{"formula": "Ni₃ZrRbS₂", "sg": "No. 10", "case": "(001) slab", "xc": "an ML model of the study of adsorption in HSE06 (starting from r2SCAN+rVV10's structures)", "HSE06 adsorption energy of CO [eV]": -0.36}
{"formula": "As₅S₈", "sg": "No. 216", "case": "(100) slab", "xc": "ML-RPBE", "DFT (RPBE) adsorption energy for H* [eV]": -0.27}
{"formula": "BaCu2Ni5", "sg": "Immm", "case": "(013) surface", "xc": "ML-RPBE", "DFT (RPBE) adsorption energy for H* [eV]": -0.51}
{"formula": "Mg₂Cd₃Pt₁₂Au", "sg": "No. 187", "case": "(101̄0) slab", "xc": "an ML model of the study of adsorption in HSE06+D4 (starting from r2SCAN's structures)", "adsorption energy of hydrogen from HSE06 with the D4 dispersion correction [eV]": -0.91}
{"formula": "CuTeCl₄", "sg": "No. 14", "case": "(102) slab", "xc": "ML-RPBE", "DFT (RPBE) adsorption energy for N* [eV]": 2.51}
{"formula": "Si₅Se₄", "sg": "No. 87", "case": "(110) slab", "xc": "ML-RPBE", "DFT (RPBE) adsorption energy for N* [eV]": 0.02}
{"formula": "NiPd₂In₆", "sg": "No. 164", "case": "(0001) slab", "xc": "ML-RPBE", "DFT (RPBE) adsorption energy for S* [eV]": -0.20}
{"formula": "Hf4C3", "sg": "Pm-3m", "case": "(100) surface", "xc": "ML-BEEF-vdW, on RPBE's structures", "BEEF-vdW oxygen adsorption energy E_ads [eV]": -3.16}
{"formula": "Nb₂In₂Ni₇Ir", "sg": "No. 2", "case": "(001) slab", "xc": "ML-r2SCAN", "ΔE_ads(CO) at the r²SCAN level [eV]": -1.23}
{"formula": "CaNi2O2", "sg": "I41/amd", "case": "(111) surface", "xc": "ML-r2SCAN", "DFT-r2SCAN adsorption energy of atomic hydrogen [eV]": -0.71}
{"formula": "Ru₃ZnC", "sg": "No. 6", "case": "(102) slab", "xc": "ML-RPBE", "energy of adsorption of OH (GGA-RPBE) [eV]": -0.28}
{"formula": "dicobalt germanide (Co₂Ge)", "sg": "No. 62", "case": "(100) slab", "xc": "ML-RPBE", "DFT (RPBE) adsorption energy for H* [eV]": -0.19}
{"formula": "Na₂Ti₃Se₆", "sg": "No. 12", "case": "(001) slab", "xc": "ML-RPBE", "DFT (RPBE) adsorption energy for H* [eV]": 0.82}
{"formula": "FePd₂Se₆", "sg": "No. 12", "case": "(110) slab", "xc": "an ML model of the study of adsorption in HSE06+D4 (starting from r2SCAN's structures)", "adsorption energy of hydrogen from HSE06 with the D4 dispersion correction [eV]": -0.17}
{"formula": "MoFeCo₆", "sg": "No. 123", "case": "(110) slab", "xc": "ML-r2SCAN", "ΔE_ads(CH₃) at the r²SCAN level [eV]": 0.10}
{"formula": "Ca₂Al₁₉Fe₄Rh₃", "sg": "No. 6", "case": "(010) slab", "xc": "an ML model of the study of adsorption in HSE06 (starting from r2SCAN's structures)", "hybrid-DFT (HSE06) adsorption energy for *S [eV]": -2.23}
{"formula": "Zn3Ga4Al", "sg": "R-3m", "case": "(0001) surface", "xc": "ML-r2SCAN", "ΔE_ads(NH₃) at the r²SCAN level [eV]": -0.55}
{"formula": "Mn₈Al₇ZnHg₈", "sg": "No. 38", "case": "(001) slab", "xc": "ML-r2SCAN", "DFT-r2SCAN adsorption energy of atomic nitrogen [eV]": 1.11}
{"formula": "GdFeGa₆", "sg": "No. 123", "case": "(111) slab", "xc": "ML-RPBE", "DFT (RPBE) adsorption energy for H* [eV]": -0.17}
{"formula": "CoPd₃Si₄", "sg": "No. 6", "case": "(011) slab", "xc": "ML-RPBE", "energy of adsorption of CO (GGA-RPBE) [eV]": -0.90}
{"formula": "MgAl2Zr6N9", "sg": "R3m", "case": "(21-31) surface", "xc": "an ML model of the study of adsorption in HSE06 (starting from r2SCAN's structures)", "hybrid-DFT (HSE06) adsorption energy for *H [eV]": -0.96}
{"formula": "V2Ru", "sg": "Fd-3m", "case": "(110) surface", "xc": "ML-BEEF-vdW, on RPBE's structures", "BEEF-vdW hydrogen adsorption energy E_ads [eV]": -0.78}
{"formula": "Ti2NiN", "sg": "Cmcm", "case": "(011) surface", "xc": "ML-r2SCAN", "DFT-r2SCAN adsorption energy of atomic hydrogen [eV]": -0.96}
{"formula": "Sb₅Se", "sg": "No. 44", "case": "(101) slab", "xc": "ML-RPBE", "DFT (RPBE) adsorption energy for H* [eV]": 0.33}
{"formula": "UPt₆Bi", "sg": "No. 123", "case": "(100) slab", "xc": "ML-RPBE", "DFT (RPBE) adsorption energy for S* [eV]": -1.13}
{"formula": "MgPd₂Al₉", "sg": "No. 141", "case": "(001) slab", "xc": "ML-RPBE", "energy of adsorption of CO (GGA-RPBE) [eV]": -0.59}
{"formula": "RbIr₄As₂", "sg": "No. 65", "case": "(010) slab", "xc": "ML-r2SCAN", "ΔE_ads(CO) at the r²SCAN level [eV]": -0.50}
{"formula": "Pr₃C₂N", "sg": "No. 164", "case": "(101̄4) slab", "xc": "an ML model of the study of adsorption in HSE06+D4 (starting from r2SCAN's structures)", "adsorption energy of nitrogen from HSE06 with the D4 dispersion correction [eV]": -1.48}
{"formula": "Ti6N5", "sg": "C2/m", "case": "(131) surface", "xc": "ML-RPBE", "DFT (RPBE) adsorption energy for O* [eV]": -2.07}
{"formula": "AgVO3", "sg": "C2/c", "case": "(310) surface", "xc": "ML-RPBE", "energy of adsorption of OOH (GGA-RPBE) [eV]": 4.55}
{"formula": "Ba₃Co₃Ge₂N₈", "sg": "No. 11", "case": "(001) slab", "xc": "ML-RPBE", "DFT (RPBE) adsorption energy for O* [eV]": 0.68}
{"formula": "Ti3MoN4", "sg": "Pmma", "case": "(012) surface", "xc": "ML-BEEF-vdW, on RPBE's structures", "BEEF-vdW oxygen adsorption energy E_ads [eV]": -1.53}